{"formula": "Ti4BBi2", "sg": "I4/mcm", "case": "neutral B vacancy, B-rich", "xc": "ML-r²SCAN", "E_f [eV]": 2.54}
{"formula": "Si2H5KN3O4VS", "sg": "P-1", "case": "neutral K vacancy, K-rich", "xc": "ML-r2SCAN+rVV10", "E_f [eV]": 4.54}
{"formula": "Y2ZrCu6", "sg": "P6/mmm", "case": "neutral Zr vacancy, Zr-rich", "xc": "ML-r²SCAN", "E_f [eV]": 2.53}
{"formula": "BiInSe2", "sg": "C2/m", "case": "neutral Se vacancy, Se-rich", "xc": "ML-r²SCAN", "E_f [eV]": 1.93}